According to ML-DFT-HSE06, C15H12F3N3 (P-1) has an estimated band gap of 4.30 eV.
According to ML-DFT-r2SCAN, Na2O6TeTi(001) (P21/c) has an ionization energy of 5.53 eV.
At the ML-r2SCAN+rVV10 level, a-Sn0.62Ti0.3Y0.08O1.96 (remark: a learned potential made the glass) shows a density of 5.77 g/cm³.
According to ML-DFT-r2SCAN, C2GeSc6Se3 (C2/m) has an estimated band gap of 0.00 eV.
According to ML-DFT-PBEsol, Ba3Pd7Ag2 (R-3m) has a bulk modulus of 93 GPa.
At the ML-r2SCAN+rVV10 level, KMgF3(110) (Pm-3m)/OsP2(010) (Pnnm), coincidence cell 2 (remark: this method failed a lab check) shows a work of separation of 0.65 J/m².
According to ML-r2SCAN+rVV10, Zr(0001) on CaMoO4(112) (scheelite structure) (remark: this method failed a lab check) has a work of separation of 2.97 J/m².
According to ML-DFT-r2SCAN, HgTaTe4Tl2 (I-42m) has a bulk modulus of 21.1 GPa.